Calculated results with some random noise added

With approximate HSE06, we obtain for Zn on Ga's site next to a vacancy of Ga in beta-Ga2O3 (C2/m) (remark: Zn_Ga–v_Ga(+2) can rearrange into a lower defect; the host may rearrange around Zn_Ga–v_Ga(+2); Zn_Ga–v_Ga can rearrange into a lower defect; v_Ga(+1) can rearrange into a lower defect; the host may rearrange around v_Ga(+1); v_Ga can rearrange into a lower defect) an E_bind (isolated defects minus complex) for Zn_Ga⁺¹ + V_Ga⁺¹ -> (Zn_Ga-V_Ga)⁺² of 0.99 eV.
With approximate HSE06, we obtain for a vacancy on the O sublattice adjacent to Ba incorporated on the Hf sublattice (VO–BaHf) in monoclinic HfO₂ a charge-state transition level (-2/-1) referenced to the VBM of 5.69 eV.
Calculations on diffusion of the P_Si-V_Si complex in cubic SiC (F-43m, #216) (3C, q = +1) with approximate r2SCAN (remark: In r2SCAN the search met a form with two or more host atoms on other elements' sites, 3.4 eV under the path's top; The program warned of excitonic_instability at the lowest form or on the highest hop, so an electronic state may not be the lowest; At the highest saddle the closed shell isn't the lowest electronic state; If the spin changes on the way, to 2 unpaired electrons, the barrier in r2SCAN could be as low as 5.68 eV; If the spin changes on the way, to 2 unpaired electrons, the barrier in HSE06 could be as low as 6.40 eV) yield a 3D migration barrier of 6.53 eV.
Calculations on N incorporated on the O sublattice adjacent to C incorporated on the O sublattice (NO–CO) in alpha-Al₂O₃ (R-3c, #167) with approximate HSE06 yield a charge-state transition level (-3/-2) under the CBM of 2.45 eV.